Machine-learning estimates, not calculations

With ML-r2SCAN+rVV10, we obtain for P6/mmm TaB2(0001) on P6222 NbSi2(0001) an ideal work of separation of 5.2 J/m^2. With ML-r2SCAN+rVV10, we obtain for I41/amd HfSiO4(100) on F-43m ErAuSn(110) an ideal work of separation of 1.46 J/m^2. Calculations on HfB2(10-11) on top of SiC(100) (F-43m) with ML-r2SCAN+rVV10 (remark: this method failed a lab check: work of separation) yield an ideal work of separation of 4.92 J/m^2. With ML-r2SCAN+rVV10, we obtain for Co2Si(001) on top of NiAl(110) an ideal work of separation of 3.38 J/m^2. With ML-r2SCAN+rVV10, we obtain for Hf5Te4(110) on top of NdCd(100) an ideal work of separation of 1.64 J/m^2. With ML-r2SCAN+rVV10, we obtain for Mo3B2(110) on top of RuB2(100) an ideal work of separation of 5.09 J/m^2. With ML-r2SCAN+rVV10, we obtain for P63/mmc Tl(0001) on Pnma NiSi(111) an ideal work of separation of 1.83 J/m^2. With ML-r2SCAN+rVV10, we obtain for Pt2Si(101) on top of CoSn2(110) an ideal work of separation of 2.09 J/m^2. Calculations on F-43m CdTe(100) on Imm2 SrSi6N8(100) with ML-r2SCAN+rVV10 yield an ideal work of separation of 0.83 J/m^2. Calculations on Ir3Si4(100) on top of Na(110) with ML-r2SCAN+rVV10 yield an ideal work of separation of 1.51 J/m^2. With ML-r2SCAN+rVV10, we obtain for P63/mcm Hf5Si3(10-10) on P21/c Pd7Se2(001) an ideal work of separation of 4.28 J/m^2. With ML-r2SCAN+rVV10, we obtain for Pt(100) on top of TbNiSb(100) (remark: this method failed a lab check: work of separation) an ideal work of separation of 3.77 J/m^2.